# Estimates from a network trained on simulations for materials that may not exist

ML-r2SCAN predicts that Sr2Zn(OH)6 (space group P2_1/c, #14) has an electron band mass of 0.43 m_0. ML-r2SCAN gives Ca4Ga7AlO16 (space group P21) an electron band mass of 0.39 m_0. ML-r2SCAN+rVV10 predicts that Si10H10Cs2O8S2 (space group C2) has an electron band mass of 1.23 m_0. ML-r2SCAN gives Y3CdGaS7 (space group P6_3, #173) an electron band mass of 1.02 m_0. ML-r2SCAN gives KRhTeO6 (space group P312) an electron band mass of 14.8 m_0. ML-r2SCAN+U gives Ra2Co2As4O11 (space group I4/mcm) an electron band mass of 3.6 m_0. ML-r2SCAN+rVV10 gives InRe4C14O14I3 (space group P-1, #2) an electron band mass of 8.8 m_0. ML-r2SCAN gives NaPr3Ti4O13 (space group P-1, #2) an electron band mass of 2.39 m_0.